Neural-network predictions

- CrRhGa5 in P4/mmm, no. 123: ML-r2SCAN plasma frequency 5.13 eV
- Pm-3m FeCo (110) on P63/mmc Sc2O2S (0001): ML-r2SCAN+rVV10 (remark: this method failed a lab check) work of separation (WoS) 1.24 J m⁻²
- Rb2LiVS4 in Fddd, no. 70: ML-r2SCAN, quasi-harmonic to first order αV/3 at room temperature (r2SCAN) 28.3 ppm/°C
- bilayer Ta3RhSe8: ML-r2SCAN+rVV10 (remark: this method failed a lab check) reversible work of separation per unit interface area 0.342 J m⁻²
- amorphous silicon boron aluminum yttrium oxynitride (B/(Si+B+Al+Y) = 0.13, Al/(Si+B+Al+Y) = 0.08, Y/(Si+B+Al+Y) = 0.08, N/(N+O) = 0.4): ML-r2SCAN+rVV10 (remark: a learned potential made the glass) Young's modulus of elasticity 125 GPa
- 73.1SiO2-14.3B2O3-12.6SrO glass (mol%): ML-r2SCAN+rVV10 (remark: a learned potential made the glass) ρ 2.45 g/cc
- K0.5Ag0.5Nb0.75Sb0.25O3/Ba0.5Sr0.5Zr0.25Hf0.75O3 on SrHf0.75Sn0.25O3(001): an ML model of a dielectric-dependent hybrid with spin–orbit coupling (remark: this method failed a lab check) ΔEc (Ba0.5Sr0.5Zr0.25Hf0.75O3 relative to K0.5Ag0.5Nb0.75Sb0.25O3) 2.52 eV
- Pm-3m AuZn(111) on P-6m2 GaSe(0001): ML-r2SCAN+rVV10 (remark: this method failed a lab check) work of separation (WoS) 0.49 J m⁻²
- 1L-PdSe2/TaSe2: ML-r2SCAN+rVV10 work of separation without relaxation 0.29 J m⁻²
- Fe12Ge5P3Ir12 in P4mm, no. 99, (103) facet: ML-r2SCAN vacuum work function 4.76 eV
- Sr5Sn2P6 in Pbam, no. 55: ML-r2SCAN+rVV10 conduction-band effective mass 0.231 m_0
- Ca3BiN in Pm-3m, P on N's site: ML-r2SCAN with HSE06 band edges (remark: further charges may be stable) (+1/0) thermodynamic transition level above the valence band edge 0.01 eV